{"formula": "amorphous Si77B21Mg2 oxide", "xc": "ML-r2SCAN+rVV10", "remark": "a learned potential made the glass", "formation energy [eV/atom]": -2.89}
{"formula": "amorphous 22In2O3·41.5ZnO·26.8SiO2·9.8HfO2", "xc": "ML-r2SCAN+rVV10", "remark": "a learned potential made the glass", "formation energy [eV/atom]": -2.22}
{"formula": "a-W48B19N5H28 (2.464 g/cm3)", "xc": "ML-r2SCAN+rVV10", "remark": "a learned potential made the glass", "formation energy [eV/atom]": 0.27}
{"formula": "amorphous 18.3K2O·34.3GeO2·24.9SiO2·22.5ZnO", "xc": "ML-r2SCAN+rVV10", "remark": "a learned potential made the glass", "formation energy [eV/atom]": -2.17}
{"formula": "Ti65P35 amorphous alloy", "xc": "ML-DFT (r2SCAN)", "remark": "a learned potential made the glass", "formation energy [eV/atom]": -0.89}
{"formula": "amorphous 47.1Nb2O5·33.8HfO2·19.1SiO2", "xc": "ML-r2SCAN+rVV10", "remark": "a learned potential made the glass", "formation energy [eV/atom]": -3.04}
{"formula": "amorphous 54.1TiO2·17.6Sc2O3·28.2SnO2", "xc": "ML-r2SCAN+rVV10", "remark": "a learned potential made the glass", "formation energy [eV/atom]": -3.10}
{"formula": "a-Si34Sb32S34", "xc": "ML-r2SCAN+rVV10", "remark": "a learned potential made the glass", "formation energy [eV/atom]": -0.17}
{"formula": "amorphous 29.4Ga2O3·29.4In2O3·41.3ZnO", "xc": "ML-r2SCAN+rVV10", "remark": "a learned potential made the glass", "formation energy [eV/atom]": -1.81}
{"formula": "a-Ta38P7Se55", "xc": "ML-r2SCAN+rVV10", "remark": "a learned potential made the glass", "formation energy [eV/atom]": -0.77}
{"formula": "amorphous Al34Sc31Nb19Ti16 oxide", "xc": "ML-r2SCAN+rVV10", "remark": "a learned potential made the glass", "formation energy [eV/atom]": -3.34}
{"formula": "amorphous 92HfO2·8ZrO2", "xc": "ML-r2SCAN+rVV10", "remark": "a learned potential made the glass", "formation energy [eV/atom]": -3.73}
{"formula": "amorphous Ni68B23Hf9", "xc": "ML-DFT (r2SCAN)", "remark": "a learned potential made the glass", "formation energy [eV/atom]": -0.25}
{"formula": "amorphous 62.3Al2O3·13.2B2O3·24.6SiO2", "xc": "ML-r2SCAN+rVV10", "remark": "a learned potential made the glass", "formation energy [eV/atom]": -3.06}
{"formula": "Fe62Si10P28 amorphous alloy", "xc": "ML-DFT (r2SCAN)", "remark": "a learned potential made the glass", "formation energy [eV/atom]": -0.15}
{"formula": "amorphous Sn48As45P7 oxide", "xc": "ML-r2SCAN+rVV10", "remark": "a learned potential made the glass", "formation energy [eV/atom]": -1.69}
{"formula": "Fe67Hf11Zr8B14 amorphous alloy", "xc": "ML-DFT (r2SCAN)", "remark": "a learned potential made the glass", "formation energy [eV/atom]": -0.01}
{"formula": "amorphous 73.8TiO2·19Ta2O5·7.1TeO2", "xc": "ML-r2SCAN+rVV10", "remark": "a learned potential made the glass", "formation energy [eV/atom]": -3.07}
{"formula": "a-Ga12Si47Se41", "xc": "ML-r2SCAN+rVV10", "remark": "a learned potential made the glass", "formation energy [eV/atom]": -0.20}
{"formula": "a-Si0.87Al0.13O0.928N0.672", "xc": "ML-r2SCAN+rVV10", "remark": "a learned potential made the glass", "formation energy [eV/atom]": -2.09}
{"formula": "amorphous Si76Ni16Al8 oxide", "xc": "ML-r2SCAN+rVV10", "remark": "a learned potential made the glass", "formation energy [eV/atom]": -2.86}
{"formula": "amorphous 22.7Al2O3·40.5GeO2·36.8SnO2", "xc": "ML-r2SCAN+rVV10", "remark": "a learned potential made the glass", "formation energy [eV/atom]": -2.20}
{"formula": "amorphous Si26Ga13Ag6Se55", "xc": "ML-r2SCAN+rVV10", "remark": "a learned potential made the glass", "formation energy [eV/atom]": -0.32}
{"formula": "amorphous 84Ga2O3·16In2O3", "xc": "ML-r2SCAN+rVV10", "remark": "a learned potential made the glass", "formation energy [eV/atom]": -1.97}
{"formula": "amorphous Al69Zr31 oxynitride with 75% N", "xc": "ML-r2SCAN+rVV10", "remark": "a learned potential made the glass", "formation energy [eV/atom]": -1.89}
{"formula": "amorphous Ti76Nb11Fe13", "xc": "ML-DFT (r2SCAN)", "remark": "a learned potential made the glass", "formation energy [eV/atom]": 0.10}
{"formula": "amorphous In90Co7Nb3 oxide", "xc": "ML-r2SCAN+rVV10", "remark": "a learned potential made the glass", "formation energy [eV/atom]": -1.83}
{"formula": "amorphous Si88Ca9Al3 oxide", "xc": "ML-r2SCAN+rVV10", "remark": "a learned potential made the glass", "formation energy [eV/atom]": -3.01}
{"formula": "a-As51Te39S10", "xc": "ML-r2SCAN+rVV10", "remark": "a learned potential made the glass", "formation energy [eV/atom]": 0.09}
{"formula": "a-Al0.88La0.12O0.704N0.531", "xc": "ML-r2SCAN+rVV10", "remark": "a learned potential made the glass", "formation energy [eV/atom]": -2.42}
{"formula": "amorphous Sn13Hf64Se23", "xc": "ML-r2SCAN+rVV10", "remark": "a learned potential made the glass", "formation energy [eV/atom]": -0.59}
{"formula": "amorphous C91P9 oxide", "xc": "ML-r2SCAN+rVV10", "remark": "a learned potential made the glass", "formation energy [eV/atom]": -2.07}